Values estimated by a neural network for possibly hypothetical materials

compound; functional; remark; density [g/cm³]
amorphous Te54Ni46 oxide; ML-r2SCAN+rVV10; a learned potential made the glass; 5.5
amorphous P55Ta45 oxide; ML-r2SCAN+rVV10; a learned potential made the glass; 4.8
amorphous 65.8SnO2·32.2Al2O3·2In2O3; ML-r2SCAN+rVV10; a learned potential made the glass; 5.3
amorphous Al50B36Si14 oxide; ML-r2SCAN+rVV10; a learned potential made the glass; 2.5
Fe64Al15B21 amorphous alloy; ML-r²SCAN; a learned potential made the glass; 6.5
amorphous Ni76Si15Ir9; ML-r²SCAN; a learned potential made the glass; 9.9
a-Ge13Te71Se16; ML-r2SCAN+rVV10; a learned potential made the glass; 5.3
a-Ge5Si14Te51S30; ML-r2SCAN+rVV10; a learned potential made the glass; 4.2